Neither calculated nor measured, every value below is a machine-learned model's estimate of what the named method would find. Some random noise has been added.

System: Mo substituting for N in the first coordination shell of a single Cd atom replacing N in orthorhombic Si2N2O; functional: ML-predicted HSE06; binding energy (neutral pair relative to its separate neutral parts, positive if bound): 0.8 eV.
Entry for an interface holding 4.6 atoms of F per square nanometre between TiN(001) and monazite-type LaPO4(010) (remark: not checked against measurements): ML-predicted r2SCAN interfacial work of separation = 0.6 J/m2.
Evaluating the pair binding energy (energy of the isolated neutral defects minus that of the neutral pair) for the nearest-neighbour configuration of substitutional Sn on the Si site and the Au_i defect in SiGe (F-43m) with ML-predicted HSE06 gives 0.3 eV.
The relaxed interfacial work of separation for an interface holding 3.3 S atoms per square nanometre between Al(111) and rock salt-type HfC(110) (remark: this method has passed no lab check, and failed one on pairs that react), according to ML-predicted r2SCAN+rVV10, is 2.85 J/m².
Next is a layer of Sc(0001) on a substrate of MgAl2O4(001) (spinel structure) with 1.2e15 atoms/cm² of H sandwiched between them (remark: this method failed a lab check: a work of adhesion's change between two substrates), where ML-predicted r2SCAN+rVV10 puts the relaxed work of separation at 1.22 J/m².
In the case of W at an interstitial site added to a vacancy whose nearest neighbours include one B in Ge (Fd-3m) (remark: all defects neutral), the incremental interstitial binding energy from ML-predicted HSE06 is 4.5 eV.
According to ML-predicted HSE06, the neutral-pair binding energy (positive when the pair is more stable than its separate neutral parts) for the first-neighbour pair formed by interstitial Li and Cl occupying one O site in cuprite Cu2O equals 0.9 eV.
For the Pd interstitial at the boundary between SiGe(001) and a film of ZrMo2 (remark: an idealized interface), the best-site segregation energy expected from ML-predicted r2SCAN is about -1.8 eV.
In ML-predicted HSE06, the defect-defect binding energy associated with one O atom in an interstitial position with O substituting for C as its nearest neighbour in 4H-SiC (remark: all defects neutral) is 4.0 eV.
The segregation energy (final minus initial energy as the dopant leaves the semiconductor interior for the best interface site) that ML-predicted r2SCAN assigns to the TiN (rock salt)/Si(111) heterointerface hosting a substitutional As atom (remark: an idealized interface) is -0.73 eV.
Here the work of separation for the Rh(001)/La2O3(0001) (A-type sesquioxide structure) boundary decorated with N at a coverage of 3/4 ML (remark: not checked against measurements) is given by ML-predicted r2SCAN as about 0.43 J/m2.
In ML-predicted r2SCAN+rVV10, the work of separation (relaxed separated slabs minus the joined interface, per unit area, with the impurity on its preferred side) associated with Ta-ended ε-Fe2N-type Ta2N(0001) coated with Au(111), with 12.4 atoms/nm² of O at the boundary (remark: this method has passed no lab check, and failed one on pairs that react) is about 0.3 J/m².
